Task: estimate the ML-r2SCAN+rVV10 with HSE06 band edges result for cubic Rb2O(111) grown on cubic AlP(110).
Answer: conduction offset (film less substrate) 1.77 eV

Task: estimate the ML-r2SCAN meta-GGA result for Zr2InSi (Amm2, No. 38).
Answer: reflectance (dip in reflectance) 43.5 %

Task: estimate the ML-r2SCAN meta-GGA result for Zr3PbC2 (P63/mmc).
Answer: cohesive energy 6.75 eV/atom

Q: What does ML-r2SCAN meta-GGA give for Y12NbCo3Ir6 (R-3m)?
A: The elastic constant (C13) is 69 GPa.

Task: estimate the ML-r2SCAN meta-GGA result for AsCo2Ge (Fm-3m, No. 225).
Answer: size of the spin polarisation at Fermi level 51.1 %

Task: estimate the ML-r2SCAN meta-GGA result for Zr4PtB6 (Cmmm).
Answer: volume 11.8 Å³ per atom

Task: estimate the ML-r2SCAN+U result for Cd2EuSbO6 (P21/c, No. 14).
Answer: vibrational free energy (50 K) 56.2 meV/atom

Task: estimate the ML-r2SCAN with HSE06 band edges result for a Mg-site vacancy in MgPd2CO6 (Cmmm, No. 65) (remark: further charges may be stable).
Answer: transition level below conduction band (0/-1) 1.26 eV

Q: What does ML-r2SCAN meta-GGA give for Li2MgSiS4 (Pmn21, No. 31)?
A: The electron mass (along c) is 0.73 m_e.

Q: What does ML-r2SCAN meta-GGA give for Y2Ni2GaZr2Si (Amm2)?
A: The states at Fermi level is 0.61 per eV per atom.

Q: What does ML-r2SCAN shifted to the HSE06 gap give for Sr2Co7F18 (P-1, No. 2)?
A: The birefringence at long wavelengths is 0.0221.

Q: What does ML-r2SCAN+rVV10 give for In(101) deposited on AlF3(11−20) (remark: this method failed a lab check)?
A: The contact angle is 128 degrees.